Q: What does ML-r²SCAN shifted to the HSE06 gap give for Sr2BiNbS6 (R-3)?
A: The real part of the refractive index at 589 nm with the electric field perpendicular to c is 3.90.

Task: estimate the ML-r²SCAN+U shifted to the HSE06 gap result for Sn3Mo4O12 (R-3).
Answer: real part of the refractive index at 589 nm with the electric field perpendicular to c 2.56

Task: estimate the ML-r²SCAN shifted to the HSE06 gap result for BaSr2V2O8 (R-3m).
Answer: real part of the refractive index at 589 nm with the electric field perpendicular to c 2.00

Task: estimate the ML-r²SCAN+rVV10 shifted to the HSE06 gap result for Rb4La3SbS8 (R-3m).
Answer: real part of the refractive index at 589 nm with the electric field perpendicular to c 2.55

Q: What does ML-r²SCAN shifted to the HSE06 gap with spin–orbit coupling give for HgInGaTe4 (I-4)?
A: The real part of the refractive index at 589 nm with the electric field perpendicular to c is 3.87.

Task: estimate the ML-r²SCAN+rVV10 shifted to the HSE06 gap result for BeGa2Te4 (I-4).
Answer: real part of the refractive index at 589 nm with the electric field perpendicular to c 3.43

Q: What does ML-r²SCAN+rVV10 shifted to the HSE06 gap give for K2RbLa2Br9 (P321)?
A: The real part of the refractive index at 589 nm with the electric field perpendicular to c is 1.79.

Q: What does ML-r²SCAN shifted to the HSE06 gap give for matlockite-type neodymium oxychloride?
A: The real part of the refractive index at 589 nm with the electric field perpendicular to c is 2.02.

Q: What does ML-r²SCAN shifted to the HSE06 gap give for Cs2BaTaNbO7 (P63mc)?
A: The real part of the refractive index at 589 nm with the electric field perpendicular to c is 2.01.

Task: estimate the ML-r²SCAN shifted to the HSE06 gap with spin–orbit coupling result for Ti2Pt2InBi (I-42d).
Answer: real part of the refractive index at 589 nm with the electric field perpendicular to c 5.66

Q: What does ML-r²SCAN+rVV10 shifted to the HSE06 gap give for Ga2GeTe (I-42d)?
A: The real part of the refractive index at 589 nm with the electric field perpendicular to c is 4.62.

Q: What does ML-r²SCAN+rVV10 shifted to the HSE06 gap give for AgGaSiO4 (I-4)?
A: The real part of the refractive index at 589 nm with the electric field perpendicular to c is 1.73.

Q: What does ML-r²SCAN+U shifted to the HSE06 gap give for Ra2Nb3WO12 (R-3m)?
A: The real part of the refractive index at 589 nm with the electric field perpendicular to c is 2.28.

Task: estimate the ML-r²SCAN shifted to the HSE06 gap result for Cs2PbMo2O8 (P63/mmc).
Answer: real part of the refractive index at 589 nm with the electric field perpendicular to c 1.96

Task: estimate the ML-r²SCAN+rVV10 shifted to the HSE06 gap result for TeW4Se6S (P-3m1).
Answer: real part of the refractive index at 589 nm with the electric field perpendicular to c 4.72

Task: estimate the ML-r²SCAN shifted to the HSE06 gap result for Na3LuAs2 (P-3m1).
Answer: real part of the refractive index at 589 nm with the electric field perpendicular to c 3.74

Task: estimate the ML-r²SCAN+rVV10 shifted to the HSE06 gap result for RaMg2P2 (I4/mmm).
Answer: real part of the refractive index at 589 nm with the electric field perpendicular to c 3.14

Task: estimate the ML-r²SCAN shifted to the HSE06 gap result for LiNi3TaO6 (R-3c).
Answer: real part of the refractive index at 589 nm with the electric field perpendicular to c 2.19

Task: estimate the ML-r²SCAN+rVV10 shifted to the HSE06 gap result for Mg7Al14AgTe28Se (I-4).
Answer: real part of the refractive index at 589 nm with the electric field perpendicular to c 2.59

Q: What does ML-r²SCAN+rVV10 shifted to the HSE06 gap give for AcMgGeCl (R-3m)?
A: The real part of the refractive index at 589 nm with the electric field perpendicular to c is 4.10.

Task: estimate the ML-r²SCAN shifted to the HSE06 gap result for KCdAlF6 (P-31c).
Answer: real part of the refractive index at 589 nm with the electric field perpendicular to c 1.39

Q: What does ML-r²SCAN+rVV10 shifted to the HSE06 gap give for (TiS2)(S12) (R-3m)?
A: The real part of the refractive index at 589 nm with the electric field perpendicular to c is 2.69.

Task: estimate the ML-r²SCAN shifted to the HSE06 gap with spin–orbit coupling result for Ba2BiI (R-3m).
Answer: real part of the refractive index at 589 nm with the electric field perpendicular to c 2.78

Q: What does ML-r²SCAN+rVV10 shifted to the HSE06 gap give for La2Hf2O5Te2 (I4/mmm)?
A: The real part of the refractive index at 589 nm with the electric field perpendicular to c is 2.64.